Crystal; Symmetry; Case; Theory; Result
orthorhombic SnCuLaSeS2; Cmcm, #63; (130) slab; ML-r²SCAN; E_surf 0.3 J m⁻²
silver/aluminum antimonide (110) Schottky contact; -; -; ML-r²SCAN; interfacial energy 0.7 J m⁻²